These calculated values have been blurred a little, so none is exact

Formula; Symmetry; System; Functional; Binding energy (positive if they attract) (Sc_Ga(0) + v_N(0) → Sc_Ga–v_N(0)) [eV]
wurtzite GaN; P63mc; Sc on Ga's site next to a vacancy of N; approximate HSE06; 0.36